ML-r2SCAN+rVV10 predicts that B-ended TaB$_2$(0001) covered by Pt$_3$Sn(111) (remark: this method failed a lab check) has a work of separation of 2.8 J/m².

ML-r2SCAN meta-GGA gives a LaY$_3$H$_4$Se$_4$(011) slab in Immm an ionization potential of 5.7 eV.

ML-r2SCAN meta-GGA gives a BaS(11-20) slab in P3$_1$21 a surface energy of 0.5 J/m².

ML-r2SCAN+rVV10 with HSE06 band edges gives substitutional iron on the cerium site in Ce₂Sr₇K₂Te₉Se₂ in #71 (remark: further charges may be stable) a transition level above valence band (+1/0) of 0.4 eV.

ML-r2SCAN meta-GGA predicts that SmCuSn$_3$ in I4mm has an energy of formation of -0.3 eV per atom.

ML-r2SCAN+rVV10 predicts that tetragonal W$_5$Si$_3$(100)/triclinic In$_4$Sn$_3$O$_{12}$(001) (remark: this method failed a lab check) has a work of separation of 2.3 J/m².

ML-r2SCAN, quasi-harmonic to first order predicts that Sc$_2$HgN in Cmcm has a mean linear thermal expansion at 300 K by r2SCAN of 11 10⁻⁶/K.

ML-HSE06 with spin–orbit coupling predicts that the Hg$_{0.6875}$Cd$_{0.3125}$Te/InSb interface (substrate: CdTe(001)) (remark: this method failed a lab check) has an electron barrier from the first layer into the second of 0.3 eV.